Rough figures, taken from calculations and perturbed at random.

Q: What is the approximate r2SCAN meta-GGA top of the highest hop in which the guest moves for Ir-vacancy-assisted migration of Ir-site Nb in Ir? A: 2.48 eV.
For O migration by the vacancy mechanism in AlN (P63mc, wurtzite, on N's site, paired with a vacancy of N, charge +2) (remark: The guest and the vacancy have formal charges of one sign, so they may repel, and be kept together only by the definition), approximate HSE06 hybrid DFT gives the top of the highest hop in which the guest moves as 4.0 eV.
Result for Hf-vacancy-assisted migration of Hf-site Al in hafnium oxide (HfO$_2$) (#14, monoclinic, charge state -5) (remark: The guest and the vacancy have formal charges of one sign, so they may repel, and be kept together only by the definition), approximate HSE06 hybrid DFT level, top of the highest hop in which the guest moves: 1.51 eV.
Note that the approximate r2SCAN meta-GGA top of the highest hop in which the guest moves for Ir-vacancy-assisted migration of Ir-site Co in Ir is 1.08 eV.
Note that the approximate HSE06 hybrid DFT top of the highest hop in which the guest moves for Sn-vacancy-assisted migration of Sn-site Hf in tin oxide (SnO$_2$) (#136, rutile, charge state -4) (remark: r2SCAN's barrier changed by -0.36 eV from the smaller supercell to the larger, so it may not be converged in the cell's size) is 3.05 eV.
For reference, the approximate r2SCAN meta-GGA top of the highest hop in which the guest moves for Ti-vacancy-assisted migration of Ti-site Ga in titanium oxide (TiO$_2$) (#136, rutile, charge state -5) (remark: The guest and the vacancy have formal charges of one sign, so they may repel, and be kept together only by the definition) is about 1.92 eV.
We report the approximate r2SCAN meta-GGA top of the highest hop in which the guest moves for Sn migration by the vacancy mechanism in MgO (Fm-3m, rock-salt, on Mg's site, paired with a vacancy of Mg, charge 0) as 3.39 eV.
In the case of O-vacancy-assisted migration of O-site N in indium oxide (In$_2$O$_3$) (#206, bixbyite, charge state +1), the top of the highest hop in which the guest moves from approximate HSE06 hybrid DFT is 1.95 eV.
Modelling Ni-vacancy-assisted migration of Ni-site Ge in nickel silicide (NiSi) (#62, orthorhombic) with approximate r2SCAN meta-GGA, one finds that the top of the highest hop in which the guest moves is 0.8 eV.
With exchange and correlation described by approximate HSE06 hybrid DFT, the top of the highest hop in which the guest moves for F migration by the vacancy mechanism in La2O3 (P-3m1, hexagonal, on O's site, paired with a vacancy of O, charge +3) (remark: The guest and the vacancy have formal charges of one sign, so they may repel, and be kept together only by the definition) is 0.19 eV.
Result for Si-vacancy-assisted migration of Si-site P in SiC (#216, 3C, charge state 0, unpaired electrons: 1), approximate r2SCAN meta-GGA level, top of the highest hop in which the guest moves: 4.75 eV.
The value we adopt for the approximate r2SCAN meta-GGA top of the highest hop in which the guest moves of Ga-vacancy-assisted migration of Ga-site Mg in gallium nitride (GaN) (charge state -4) (remark: The guest and the vacancy have formal charges of one sign, so they may repel, and be kept together only by the definition) is 1.59 eV.
Based on approximate HSE06 hybrid DFT, the top of the highest hop in which the guest moves for S-vacancy-assisted migration of S-site Se in zinc sulfide (ZnS) (#216, zinc-blende, charge state +2) is estimated at about 1.47 eV.
System: Si-vacancy-assisted migration of Si-site As in SiC (#216, 3C, charge state 0, unpaired electrons: 1); functional: approximate r2SCAN meta-GGA; top of the highest hop in which the guest moves: 4.46 eV.
At the approximate r2SCAN meta-GGA level, the top of the highest hop in which the guest moves for O-vacancy-assisted migration of O-site F in hafnium oxide (HfO$_2$) (#29, polar orthorhombic, charge state +1) (remark: At the highest saddle the closed shell isn't the lowest electronic state; If the spin changes on the way, to 2 unpaired electrons, the barrier in r2SCAN could be as low as 2.42 eV; If the spin changes on the way, to 2 unpaired electrons, the barrier in HSE06 could be as low as 2.57 eV; In r2SCAN, in the smaller cell, this record's own spin lies at only 1.73 eV at the highest saddle of the path with 2 unpaired electrons) is about 2.63 eV.
For In-vacancy-assisted migration of In-site Al in indium phosphide (InP) (charge state -3), we find the approximate HSE06 hybrid DFT top of the highest hop in which the guest moves to be about 1.7 eV.
Evaluating the top of the highest hop in which the guest moves for Rh-vacancy-assisted migration of Rh-site Co in Rh with approximate r2SCAN meta-GGA gives about 0.9 eV.
Entry for Sc migration by the vacancy mechanism in Al2O3 (C2/m, θ-phase, on Al's site, paired with a vacancy of Al, charge -3): approximate HSE06 hybrid DFT top of the highest hop in which the guest moves = about 2.30 eV.
